ML-r²SCAN with hybrid band edges predicts that an a-TiO2 gate dielectric on SiGe (remark: a learned potential made the glass; this method failed a lab check) has a CBO (TiO2 relative to SiGe) of 0.4 eV.